Machine-learning estimates, not calculations

Q: What does ML-r2SCAN+rVV10 give for the P4/nmm LaCuOSe(100)/P4mm BaTiO3(210) interface?
A: The work of separation is 1.7 J/m².

Q: What does ML-r2SCAN+rVV10 give for the I4/m CsAgO(100)/Pmn2_1 AgCu2PS4(110) interface?
A: The work of separation is 0.6 J/m².

Task: estimate the ML-r2SCAN+rVV10 result for Fm-3m Cu(110) on Cmc21 Ca3Ti2O7(100) (remark: this method failed a lab check: work of separation).
Answer: work of separation 1.1 J/m²

Q: What does ML-r2SCAN+rVV10 give for Pnma SrCaSi(001) on R-3 Y6WO12(11-20)?
A: The work of separation is 1.5 J/m².

Task: estimate the ML-r2SCAN+rVV10 result for the Fm-3m LaSb(100)/Fm-3m CeO2(111) interface (remark: this method failed a lab check: work of separation).
Answer: work of separation 1.1 J/m²

Q: What does ML-r2SCAN+rVV10 give for the Cmcm Zr3AlN(001)/Immm Nb3B4(101) interface?
A: The work of separation is 3.7 J/m².

Q: What does ML-r2SCAN+rVV10 give for the Cmcm ScGe(111)/Pna2_1 ZnGeN2(010) interface (remark: this method failed a lab check: work of separation)?
A: The work of separation is 1.9 J/m².

Q: What does ML-r2SCAN+rVV10 give for the Fm-3m Co2MnGe(100)/I4/mmm Sr2ZnN2(001) interface (remark: this method failed a lab check: work of separation)?
A: The work of separation is 2.4 J/m².